README: all listed values are machine-learned estimates of what the stated method would give and should not be cited as calculations or measurements. Some random noise has been added.

Q: What is the ML-predicted r2SCAN film-substrate work of separation (including relaxation, with the impurity remaining on the surface where it is more stable) for a film of Sb(0001) on ζ-Fe2N-type W2C(111) with Mn at a coverage of 1.40 ML at the interface (remark: not checked against measurements)? A: about 2.6 J/m2.
For Ni substituting for Si and an interstitial Ru atom on neighbouring sites in SiGe, ordered as zinc blende (the real alloy is random), ML-predicted HSE06 gives the neutral binding energy (referenced to the two isolated neutral defects, positive if pairing is favoured) as 2.0 eV.
According to ML-predicted HSE06, the pair stabilization energy (energy saved by combining two neutral defects into a neutral complex) for C at an interstitial site as a nearest neighbour of a single F atom replacing Si in SiGe (F-43m) equals 2.2 eV.
For a defect pair in SiGe with Ca substituting for Si next to the Pd_Ge substitutional defect, the ML-predicted HSE06 defect-pair binding energy (all species neutral, positive for attraction) is 2.2 eV.
ML-predicted r2SCAN+rVV10 puts the work of separation (relaxed separated slabs minus the joined interface, per unit area, with the impurity on its preferred side) for the Cu(111)/N-ended TaN(0001) (tungsten carbide structure) junction incorporating N impurities at 1.2e15 cm⁻² (remark: this method has passed no lab check, and failed one on pairs that react) at 0.4 J/m2.
Checked the ML-predicted r2SCAN dopant segregation energy (best interface site relative to the semiconductor interior, negative if the interface is preferred) for Ge on the Si sublattice at the interface between Er and Si(110) (remark: an idealized interface) and got -0.1 eV.
For an extra Nb atom between lattice sites and H at a site normally held by C side by side in 3C-SiC (remark: all defects neutral), the pair binding energy expected from ML-predicted HSE06 is 4.6 eV.
Here the dopant segregation energy (positive if the dopant prefers the semiconductor interior to every interface site) for the Pt (fcc)/Si(111) heterointerface hosting an interstitial B atom (remark: an idealized interface) is given by ML-predicted r2SCAN as -3.7 eV.
For a system consisting of fluorite-type SrF2(111) coated with Au(111), with Cl at an areal density of 9.9 nm^-2 at the boundary (remark: not checked against measurements), the ML-predicted r2SCAN relaxed work of separation (impurity left on the energetically preferred surface) is 0.2 J/m².
For the Na_i defect sitting between the V film and the SiGe(110) surface (remark: an idealized interface), we find the ML-predicted r2SCAN segregation energy (minimum dopant energy over interface sites minus its energy within the semiconductor) to be about -0.8 eV.
According to ML-predicted HSE06, the incremental binding energy (separate cluster and interstitial minus the combined complex, all neutral) for the complex formed when O at an interstitial site joins a monovacancy with one P substituted in its first shell in Ge (Fd-3m) equals about 1.81 eV.
The ML-predicted r2SCAN functional places the segregation energy (energy change on moving the dopant from inside the semiconductor to its most stable interface site) for an extra N atom between lattice sites at the junction of V3Ir (relaxed from COD 1523683) and Si(001) (remark: an idealized interface) at -2.4 eV.
